Values estimated by a neural network for known or invented materials (not calculations).

Within ML-r²SCAN+rVV10, Nb₃Ge(100) (Pm3̄n) on top of CaS(100) (Fm3̄m), lattice match 2 (remark: this method failed a lab check) is found to have a work per unit area to separate the interface into two free surfaces of 1.24 J/m².

Within ML-r²SCAN+rVV10, SrZnF₄(001) (I4₁/a) on top of ZrSiS(001) (P4/nmm) (remark: this method failed a lab check) is found to have a work per unit area to separate the interface into two free surfaces of 0.66 J/m².

Imma NiFe2O4(011) [spinel (111)] on Fm-3m KBr(100), fit 2 was studied in ML-r²SCAN+rVV10 (remark: this method failed a lab check), where its work per unit area to separate the interface into two free surfaces equals 0.47 J/m².

Cr₂AlC(0001) (P6₃/mmc) on top of InP(110) (F4̄3m) was studied in ML-r²SCAN+rVV10 (remark: this method failed a lab check), where its work per unit area to separate the interface into two free surfaces equals 3.08 J/m².

HfC(100) (Fm3̄m) on top of NdSe(100) (Fm3̄m) was studied in ML-r²SCAN+rVV10 (remark: this method failed a lab check), where its work per unit area to separate the interface into two free surfaces equals 1.39 J/m².

Pnma CaH2(011) on Pbam PbZrO3(001) was studied in ML-r²SCAN+rVV10 (remark: this method failed a lab check), where its work per unit area to separate the interface into two free surfaces equals 1.54 J/m².

NdCd(100) (Pm3̄m) on top of Ba₃V₂O₈(0001) (R3̄m) was studied in ML-r²SCAN+rVV10 (remark: this method failed a lab check), where its work per unit area to separate the interface into two free surfaces equals 1.05 J/m².

Within ML-r²SCAN+rVV10, Fm-3m HfO2(111) on I-42d ZnSnSb2(110) (remark: this method failed a lab check) is found to have a work per unit area to separate the interface into two free surfaces of 0.45 J/m².

R-3m Bi3Se4(0001) on Fm-3m MgS(100) was studied in ML-r²SCAN+rVV10 (remark: this method failed a lab check), where its work per unit area to separate the interface into two free surfaces equals 0.28 J/m².

Na₂O(110) (Fm3̄m) on top of BAs(110) (F4̄3m) was studied in ML-r²SCAN+rVV10 (remark: this method failed a lab check), where its work per unit area to separate the interface into two free surfaces equals 1.41 J/m².

Within ML-r²SCAN+rVV10, Pnma Co2Si(100) on R-3m Ge4As2Te7(0001) (remark: this method failed a lab check) is found to have a work per unit area to separate the interface into two free surfaces of 2.58 J/m².

NbIr(101) (P4/mmm) on top of WO₃(001) (P4/nmm) was studied in ML-r²SCAN+rVV10 (remark: this method failed a lab check), where its work per unit area to separate the interface into two free surfaces equals 2.11 J/m².

P63/mmc Ta4AlC3(0001) on Pm-3m NdCd(110) was studied in ML-r²SCAN+rVV10 (remark: this method failed a lab check), where its work per unit area to separate the interface into two free surfaces equals 3.00 J/m².

Within ML-r²SCAN+rVV10, Fm-3m DyH2(110) on R-3m As(0001) (remark: this method failed a lab check) is found to have a work per unit area to separate the interface into two free surfaces of 1.36 J/m².

Within ML-r²SCAN+rVV10, I41/amd Sn(110) on Fm-3m Cu(110) (remark: this method failed a lab check) is found to have a work per unit area to separate the interface into two free surfaces of 2.35 J/m².

Ta₂C(011̄1) (P3̄m1) on top of TiTe₂(0001) (P3̄m1) was studied in ML-r²SCAN+rVV10 (remark: this method failed a lab check), where its work per unit area to separate the interface into two free surfaces equals 1.30 J/m².